# Machine-learning estimates for materials that may not exist

We ran ML-r2SCAN meta-GGA on Mn(BrO3)2 [F-43m] and found that its conduction-band polaron binding energy is 118 meV.